Estimates, from a fitted model

Columns: ML-estimated longitudinal acoustic velocity [km/s]; ML-estimated thermal conductivity [W/(m K)]
Ba2O11Ru2Ta2: 5.0, 2.51
La0.95Sr0.05Ir1.9As2: 4.32, 7.0
Ba0.92Pd4Sb8.73Sn3.27: 3.86, 8.6
O6SeY2: 6.4, 4.05
RhSbTi: 5.3, 14.3
SrCd0.98Be0.02ZnSb2: 3.48, 1.31
SrBr0.02Cl1.98: 4.26, 1.91
Bi0.57Sb1.43S3: 3.20, 0.83